Rough figures, taken from calculations and perturbed at random.

Result for oxygen at an interstitial site complexed with substitutional carbon on the silicon site in β-Si$_{3}$N$_{4}$ (remark: C_Si–O_i(+2) can rearrange into a lower defect; C_Si–O_i can rearrange into a lower defect; the host may rearrange around C_Si–O_i(+2)), approximate HSE06 level, binding energy (positive if they attract) (C_Si(+1) + O_i(+1) → C_Si–O_i(+2)): 0.6 eV.
The value we adopt for the approximate r2SCAN binding energy (positive if they attract) (Sn_Hf(0) + Cu_i(+1) → Sn_Hf–Cu_i(+1)) of Sn on Hf's site next to interstitial Cu in monoclinic HfO2 (P21/c) is about -0.1 eV.
In the approximate HSE06 description of substitutional hafnium on the aluminum site complexed with substitutional carbon on the nitrogen site in wurtzite AlN (P6$_{3}$mc), the binding energy (positive if they attract) (C_N(-1) + Hf_Al(0) → C_N–Hf_Al(-1)) is about 0.25 eV.
With exchange and correlation described by approximate r2SCAN, the binding energy (positive if they attract) (S_C(0) + F_i(-1) → S_C–F_i(-1)) for S on C's site next to interstitial F in 4H-SiC (P63mc) is about 0.51 eV.
Next is substitutional nitrogen on the oxygen site complexed with substitutional fluorine on the oxygen site in rutile SnO$_{2}$, where approximate PBE0 puts the binding energy (positive if they attract) (F_O(+1) + N_O(-1) → F_O–N_O(0)) at 0.75 eV.
The short answer is that the approximate r2SCAN binding energy (positive if they attract) (v_Be(0) + v_Be(0) → v_Be–v_Be(0)) for a beryllium divacancy in wurtzite BeO (remark: v_Be–v_Be can rearrange into a lower defect) is 0.6 eV.
The approximate HSE06 functional places the binding energy (positive if they attract) (Fermi level at the valence band's top) for substitutional tin on the zinc site complexed with substitutional tin on the zinc site in wurtzite ZnO (P6$_{3}$mc) (remark: Sn_Zn–Sn_Zn(+4) may not be converged) at about -1.84 eV.
This section concerns hydrogen at an interstitial site complexed with substitutional chlorine on the carbon site in 4H-SiC, whose binding energy (positive if they attract) (Cl_C(+3) + H_i(-1) → Cl_C–H_i(+2)) in approximate r2SCAN is about 2.27 eV.
Density functional theory with approximate PBE0 puts the binding energy (positive if they attract) (La_Hf(+1) + Si_Hf(+1) → La_Hf–Si_Hf(+2)) for substitutional silicon on the hafnium site complexed with substitutional lanthanum on the hafnium site in baddeleyite-type HfO$_{2}$ (remark: the host may rearrange around La_Hf–Si_Hf(+2); the host may rearrange around La_Hf(+1)) at 0.77 eV.
The approximate r2SCAN prediction for the binding energy (positive if they attract) (N_S(-1) + v_S(0) → N_S–v_S(-1)) of a sulfur monovacancy complexed with substitutional nitrogen on the sulfur site in 2H-WS$_{2}$ is about 0.16 eV.
Our approximate HSE06 estimate of the binding energy (positive if they attract) (Fermi level at the conduction band's bottom) for substitutional sodium on the magnesium site complexed with substitutional nitrogen on the oxygen site in B1 MgO is -0.84 eV.
Approximate r2SCAN binding energy (positive if they attract) (Ge_Si(0) + Li_i(+1) → Ge_Si–Li_i(+1)) for lithium at an interstitial site complexed with substitutional germanium on the silicon site in alpha-quartz SiO$_{2}$: 0.08 eV.
Our approximate PBE0 estimate of the binding energy (positive if they attract) (Mg_Hf(0) + Mg_Hf(0) → Mg_Hf–Mg_Hf(0)) for substitutional magnesium on the hafnium site complexed with substitutional magnesium on the hafnium site in ferroelectric orthorhombic HfO$_{2}$ (remark: the host may rearrange around Mg_Hf–Mg_Hf(0); the host may rearrange around Mg_Hf(0)) is about 1.48 eV.
For the binding energy (positive if they attract) (Zn_Al(-1) + v_Al(-3) → Zn_Al–v_Al(-4)) of an aluminum monovacancy complexed with substitutional zinc on the aluminum site in wurtzite AlN (P6$_{3}$mc) (remark: Zn_Al–v_Al(-4) may not be converged; Zn_Al–v_Al can rearrange into a lower defect; v_Al can rearrange into a lower defect), approximate r2SCAN yields about -1.24 eV.
Within the approximate PBE0 approximation, the binding energy (positive if they attract) (C_O(-2) + F_O(-1) → C_O–F_O(-3)) for C on O's site next to F on O's site in α-Al2O3 (R-3c) takes the value about 0.98 eV.
The short answer is that the approximate HSE06 binding energy (positive if they attract) (Ga_As(+1) + N_As(0) → Ga_As–N_As(+1)) for substitutional nitrogen on the arsenic site complexed with a gallium-on-arsenic antisite defect in zinc blende GaAs is 0.83 eV.
The approximate r2SCAN prediction for the binding energy (positive if they attract) (In_Hf(-1) + v_O(-1) → In_Hf–v_O(-2)) of an oxygen monovacancy complexed with substitutional indium on the hafnium site in m-HfO$_{2}$ is 1.88 eV.
For substitutional hafnium on the gallium site complexed with substitutional carbon on the oxygen site in β-Ga$_{2}$O$_{3}$, approximate HSE06 gives the binding energy (positive if they attract) (C_O(-2) + Hf_Ga(+1) → C_O–Hf_Ga(-1)) as about 1.0 eV.
